amorphous Sb95Sc5 oxide by ML-r²SCAN (remark: a learned potential made the glass) → ΔEf -1.83 eV/atom
amorphous Al38Sb5Ge52Te5 by ML-r2SCAN+D3 (remark: a learned potential made the glass) → ΔEf -0.47 eV/atom